formula	symmetry	system	functional	remark	result
SrGeTe2	Cm, monoclinic	-	ML-r²SCAN+rVV10	-	formation enthalpy -0.97 eV atom⁻¹
glassy (Bi2O3)0.59(K2O)0.17(B2O3)0.13(Na2O)0.11	-	-	ML-DFT (r2SCAN)	a learned potential made the glass	DC dielectric constant 17.2
CsScS2	R-3m, rhombohedral	phosphorus dopant on a sulfur site (PS), in the growth that favours it most	ML-r²SCAN+rVV10 with HSE06 band edges	further charges may be stable	formation energy with the Fermi level at midgap 1.45 eV
Si2N2O (110) covered by Pt3Sn (111)	-	-	ML-r²SCAN+rVV10 with HSE06 band edges	-	φ_Bn 4.69 eV
Sr3Ca2Bi3	P6_3/mcm, hexagonal	-	ML-r²SCAN+rVV10	-	plasma energy 0.65 eV
AgTaO3	R-3c, rhombohedral	tungsten dopant on a tantalum site (WTa)	ML-r²SCAN with HSE06 band edges	further charges may be stable	(0/1+) CTL above the VBM 2.98 eV
Zr3In on InAlAs2 (110)	-	-	ML-r²SCAN with HSE06 band edges	this method failed a lab check	φ_Bn 0.35 eV
Ca2SbMg	P6_3/mmc, hexagonal	-	ML-r²SCAN+rVV10, quasi-harmonic to first order	-	r2SCAN-calculated average linear thermal expansivity at T = 300 K 17.7 ppm/°C